Q: What does ML-r²SCAN give for a (001)-oriented surface of tetragonal Fe6CoRh (I4_1/a, no. 88)?
A: The surface energy σ is 2.6 J m⁻².

Task: estimate the ML-r²SCAN+rVV10 result for Fm-3m Cu(100) on I4/mmm TaNi2(110) (remark: this method failed a lab check).
Answer: work per unit area to separate the interface into two free surfaces 3.9 J m⁻²

Task: estimate the ML-r²SCAN result for orthorhombic Mg2CrPt3 (Cmc2_1, no. 36) (remark: without LO-TO splitting).
Answer: highest phonon wavenumber at q = 0 (without LO–TO splitting) 295 cm^-1

Q: What does ML-r²SCAN with HSE06 band edges give for the interface between NbB and ZnTe(001) (remark: this method failed a lab check)?
A: The ΦBn is 1.4 eV.

Q: What does ML-r²SCAN give for monoclinic PdHF3 (P2_1/c, no. 14)?
A: The predicted energy gap is 1.6 eV.

Q: What does ML-r²SCAN give for rhombohedral KLa7O12 (R3, no. 146)?
A: The B0 is 96 GPa.

Task: estimate the ML-r²SCAN result for tetragonal TmTi2NiC (P4/mmm, no. 123).
Answer: B0 142 GPa

Q: What does ML-r²SCAN+rVV10 give for CaS(100) with a SrTe(100) overlayer (remark: this method failed a lab check)?
A: The work per unit area to separate the interface into two free surfaces is 0.5 J m⁻².

Task: estimate the ML-r²SCAN result for monoclinic Sr3Y11FeN12 (P2_1, no. 4).
Answer: G 73 GPa

Q: What does ML-r²SCAN give for a neutral Nb vacancy defect in hexagonal Nb6IrGa (P6_3, no. 173) (niobium chemical potential at its upper limit)?
A: The energy of formation is 2.5 eV.

Q: What does ML-r²SCAN give for a (11-1)-oriented surface of monoclinic BaGeO3 (barium germanate) (C2/c, no. 15)?
A: The surface energy σ is 0.6 J m⁻².

Q: What does ML-r²SCAN give for cubic Y24Sn3Pt3Au13 (I-43m, no. 217)?
A: The G is 28 GPa.

Task: estimate the ML-r²SCAN result for monoclinic Na3Be3GaP4 (C2/m, no. 12).
Answer: total (electronic + ionic) dielectric constant 14

Task: estimate the ML-r²SCAN+U result for Pb and Ge on each other's sites in rhombohedral Gd2PbGeO6 (R-3, no. 148) (charge: 0).
Answer: close anti-site pair energy 2.6 eV

Task: estimate the ML-r²SCAN+rVV10 result for amorphous Hf61Zr31Ti8 oxide (remark: a learned potential made the glass).
Answer: formation energy -3.7 eV atom⁻¹

Q: What does ML-r²SCAN+rVV10 give for monoclinic SmSc2TlS3O2 (C2/c, no. 15)?
A: The me* is 1.3 m0.

Task: estimate the ML-r²SCAN+rVV10 result for amorphous Ag13S67Ge20 (remark: a learned potential made the glass).
Answer: formation energy -0.1 eV atom⁻¹

Task: estimate the ML-r²SCAN+rVV10 result for CoAl(110) on Ti-ended Ti5Si3(0001) (Mn5Si3 structure) (remark: this method failed a lab check).
Answer: reversible work per unit area to separate the interface into two free surfaces 3.3 J m⁻²

Task: estimate the ML-r²SCAN result for a neutral Mn vacancy defect in triclinic Mn3Pt2 (P-1, no. 2) (manganese chemical potential at its upper limit).
Answer: energy of formation 1.8 eV

Task: estimate the ML-r²SCAN+rVV10 with HSE06 band edges result for a PdTe(10-10) contact to BP(110), lattice match 3 (remark: this method failed a lab check).
Answer: ΦBn 1.3 eV

Task: estimate the ML-HSE result for BaAcScZrO6 (P1).
Answer: predicted energy gap 5.5 eV

Q: What does ML-r²SCAN give for Ta3V3N (P4/mmm)?
A: The G is 90 GPa.

Q: What does ML-r²SCAN+rVV10 give for orthorhombic Y6HgSe4 (Cmcm, no. 63)?
A: The predicted energy gap is 0.0 eV.

Task: estimate the ML-r²SCAN with HSE06's shift result for glassy Si0.55La0.45O0.515N0.84 (remark: a learned potential made the glass; this method failed a lab check).
Answer: predicted Tauc band gap 3.7 eV

Q: What does ML-r²SCAN give for Ga and C on each other's sites in orthorhombic Mo3GaC2 (Pmc2_1, no. 26) (charge: 0)?
A: The close anti-site pair energy is 2.9 eV.

Task: estimate the ML-HSE result for interstitial H in hexagonal CrSi2 (chromium disilicide) (P6_222, no. 180) (remark: further charges may be stable).
Answer: (0/+) level relative to the valence band maximum 0.9 eV

Q: What does ML-r²SCAN with HSE06 band edges give for the interface between Y5Si3 and GaP(110) (remark: this method failed a lab check)?
A: The ΦBn is 1.1 eV.

Task: estimate the ML-r²SCAN result for amorphous Al2O3 covered by crystalline Au3MoN4, with 7 interfacial O atoms per nm² (remark: a learned potential made the glass).
Answer: unrelaxed interfacial separation energy per unit area 2.3 J m⁻²

Q: What does ML-r²SCAN give for RhInO2 (P42/mmc)?
A: The ΔHf is -1.0 eV atom⁻¹.

Task: estimate the ML-r²SCAN result for triclinic CuGe12Si16P3 (P1, no. 1).
Answer: effective mass (holes) 0.4 m0

Task: estimate the ML-r²SCAN result for a (110)-oriented surface of tetragonal LaPt2Zn2 (P4/mmm, no. 123).
Answer: surface energy σ 1.1 J m⁻²

Task: estimate the ML-r²SCAN result for Ti4SiB6 (P-6m2).
Answer: B0 227 GPa